Machine-learning estimates for materials that may not exist

* Pt2WZn in P4/mmm, no. 123, (1 0 3) facet: ML-r2SCAN+rVV10 work function 4.94 eV
* Ba4Co5 in P63/mmc, (0001) surface: ML-r2SCAN work function 2.52 eV
* BNiRh in C2/m, no. 12, (3 1 -1) facet: ML-r2SCAN work function 5.07 eV
* LiTaNb2Cu4 in Pmma, (211) surface: ML-r2SCAN work function 4.08 eV